Surrogate-model predictions

| formula | space group | system | theory | result |
|---|---|---|---|---|
| monoclinic Ga₂O₃ | - | Mo on the Ga site neighboring the vanadium interstitial | estimated hybrid DFT (HSE06) | complex binding energy (positive = bound) for Fermi level at the host's own trapped hole's level -2.93 eV |
| silicon | - | nearest-neighbour pair of the Pt_Si substitutional defect and an extra Cl atom between lattice sites | ML-estimated HSE06 | pair binding energy (Pt_Si(-1) + Cl_i(0) → Pt_Si–Cl_i(-1)) 1.37 eV |
| polar orthorhombic HfO2 | - | Re_Hf-Y_Hf pair | ML-estimated HSE06 | binding energy evaluated at mid-gap 0.24 eV |
| wurtzite AlN | - | In_Al-Mn_Al pair | ML-HSE06 | binding energy in the neutral charge state 0.07 eV |
| monoclinic ZrO2 | - | substitutional Ca on the Zr site as a nearest neighbour of the K-on-Zr substitution | surrogate HSE06 | binding energy (positive if they attract) (Fermi level at mid-gap) -0.84 eV |
| 4H-SiC | P63mc | S substituting for Si adjacent to Ti substituting for Si | ML-estimated HSE06 | binding energy in the neutral charge state 0.53 eV |